compound, symmetry, case, theory, isochoric heat capacity Cv [MJ/(m³ K)]
La4Zn3O9, Cc, at 300 K, ML-r²SCAN+U, 2.4
Na2ZrGe2O7, P-1, at 300 K, ML-DFT (r2SCAN), 2.4
ordered Mg₂Ge₀.₅Si₀.₅, P4/mmm, at 300 kelvin, ML-DFT (r2SCAN), 1.8
NaSr₂NH₂, Pnma, at 300 kelvin, ML-DFT (r2SCAN), 1.7
K2FeTiO4, Pca21, at 300 K, ML-r²SCAN+U, 2.1
NaLiMgF₄, Imma, at 300 kelvin, ML-DFT (r2SCAN), 3.0
CaCoMn₂O₆, C2/c, at 300 kelvin, ML-r²SCAN+U, 2.7
AgMnCrSe₃, Cm, at 300 kelvin, ML-r²SCAN+rVV10, 1.8
Cd₃Sn₂O₇, I4/mmm, at 300 kelvin, ML-DFT (r2SCAN), 2.7
CaGe₇P₁₂, R3̄, at 300 kelvin, ML-DFT (r2SCAN), 1.7
Zn₂Fe₃O₈, C2/m, at 300 kelvin, ML-r²SCAN+U, 3.0
SrCaB₂O₅, Pbca, at 300 kelvin, ML-DFT (r2SCAN), 2.2